Task: estimate the ML-r2SCAN+U and PBEsol+U result for Co2GaF7 [P63/mmc].
Answer: electronic contribution to the dielectric constant 2.37

Task: estimate the ML-DFT-r2SCAN result for lithium dysprosium tungstate [P2/c].
Answer: r2SCAN high-frequency relative permittivity 4.12

Q: What does ML-DFT-HSE06 give for Ca11Si4O19 [P2_12_12_1]?
A: The electronic contribution to the dielectric constant is 2.90.

Task: estimate the ML-DFT-r2SCAN result for LiHg2AlO4 [I-4].
Answer: r2SCAN high-frequency relative permittivity 5.15

Q: What does ML-DFT-HSE06 give for Rb2NaRhF6 [Fm-3m]?
A: The electronic contribution to the dielectric constant is 2.24.

Q: What does ML-DFT-r2SCAN give for Al8SiO14 [Cm]?
A: The electronic contribution to the dielectric constant is 2.78.

Task: estimate the ML-DFT-HSE06 result for Na2PtCl6 [Fm-3m].
Answer: electronic contribution to the dielectric constant 3.27

Q: What does ML-DFT-r2SCAN give for Ag3VS4 [P-43m]?
A: The r2SCAN high-frequency relative permittivity is 5.31.

Task: estimate the ML-DFT-r2SCAN result for Li18Al5Ga10N21 [Imm2].
Answer: r2SCAN high-frequency relative permittivity 4.82

Q: What does ML-DFT-HSE06 give for Fr2LiTbCl6 [P-1]?
A: The electronic contribution to the dielectric constant is 2.85.

Q: What does ML-DFT-HSE06 give for Rb2Mg(TiO3)2 [R-3m]?
A: The electronic contribution to the dielectric constant is 3.34.

Q: What does ML-DFT-r2SCAN give for caesium iodide [F-43m]?
A: The electronic contribution to the dielectric constant is 2.63.

Q: What does ML-PBEsol+U give for Sr6RuO8 [Fm-3m]?
A: The electronic contribution to the dielectric constant is 4.19.

Task: estimate the ML-DFT-r2SCAN result for LiZnSiB6 [Cmce].
Answer: r2SCAN high-frequency relative permittivity 9.2

Q: What does ML-DFT-r2SCAN give for CZGeS [Pmn2_1]?
A: The r2SCAN high-frequency relative permittivity is 7.78.

Task: estimate the ML-r2SCANh result for Ti3ZnO7 [P2_1/m].
Answer: electronic contribution to the dielectric constant 5.17